## Ra2CuO2Br (space group R-3m)
ML-HSE06 results
formation energy: -2.03 eV/atom

## Th4Al3 (space group I-43d), (110) surface
ML-r2SCAN+rVV10 results
work function: 3.44 eV

## GaCl$_{3}$ (110) surface (space group Cmcm)
ML-r2SCAN results
surface energy: 0.03 J/m2

## PtSe (space group P63/mmc), (10-10) surface
ML-r2SCAN results
surface energy: 0.40 J/m2

## Al$_{3}$BaLiN$_{4}$ (space group P$\bar{1}$)
ML-r2SCAN results
remark: without LO-TO splitting
highest zone-center phonon frequency: 809 cm-1

## CeLiCs$_{2}$I$_{6}$ (space group Fm$\bar{3}$m)
ML-r2SCAN+U+rVV10 results
hole mass: 8.6 m_e

## film of fcc Au(110) on rhombohedral CuAlO$_{2}$(01$\bar{1}$2)
ML-r2SCAN+rVV10 with HSE06 band edges results
remark: this method failed a lab check
electron barrier: 1.84 eV

## Ir$_{2}$GaAu$_{3}$ (space group Imm2)
ML-HSE06 results
predicted band gap: 0.00 eV

## TbPO4 (space group I41/amd), interstitial O
ML-r2SCAN with HSE06 band edges results
remark: further charges may be stable; 4f levels left out
transition level above valence band (0/-1): 3.76 eV

## HfGe on top of SiGe(100)
ML-r2SCAN results
interface energy: 1.28 J/m²

## GdBO3 (space group C2/c), O vacancy
ML-HSE06 results
remark: further charges may be stable
transition level above valence band (+1/0): 4.13 eV

## CsZrO$_{5}$As (space group Pna2$_{1}$)
ML-r2SCAN results
hole mass: 6.0 m_e

## ordered Zn$_{0.25}$Cd$_{0.75}$Se (space group P$\bar{4}$3m), V$_\text{Se}$
ML-DD-RSH-CAM results
remark: further charges may be stable
transition level above valence band (0/-1): 2.53 eV

## CrNbB$_{2}$ (space group Amm2)
ML-r2SCAN results
bulk modulus: 272 GPa

## Li6BiSb (space group R-3m)
ML-r2SCAN results
static dielectric constant: 17.1

## VSn$_{4}$Cd$_{3}$Cu$_{8}$P$_{12}$S$_{4}$ (space group Cm)
ML-HSE06 results
predicted band gap: 0.00 eV